BeF$_{3}$Rb in P6$_{3}$/mmc was studied in ML-HSE06, on the structure from r²SCAN, where its electronic permittivity in HSE06 equals 1.92.

Within ML-r²SCAN with HSE06 band edges, a native titanium interstitial in S$_{2}$Ti in I4$_{1}$/amd (growth conditions giving the lowest defect formation energy) (remark: further charges may be stable) is found to have a formation energy with Fermi level in mid gap of -1.05 eV.

In$_{4}$O$_{12}$Ti$_{3}$ in P1 was studied in ML-r2SCAN, where its electronic permittivity equals 5.26.

Calcium-site lanthanum in Al$_{2}$Ba$_{2}$CaP$_{4}$ in C2/m (growth conditions giving the lowest defect formation energy) was studied in ML-r²SCAN+rVV10 with HSE06 band edges (remark: further charges may be stable), where its formation energy with Fermi level in mid gap equals -0.21 eV.

In0.4375Al0.125Ga0.4375As/Si0.25Ir0.75 on Si0.90625Sn0.09375(001) was studied in ML-HSE06+SOC (remark: this method failed a lab check), where its electron barrier from the first layer into the second equals 0.12 eV.

Within ML-r2SCAN, B$_{4}$CNiTi$_{3}$ in Amm2 is found to have a resistivity at 300 K of 25.9 μΩ cm.

TiN(001) on NaCl(110) was studied in ML-r²SCAN+rVV10 with HSE06 band edges, where its electron barrier equals 1.59 eV.

As$_{2}$O$_{6}$Pt in Pnna (T = 300 K) was studied in ML-r2SCAN, where its isotopically pure lattice thermal conductivity equals 7.5 W/(m K).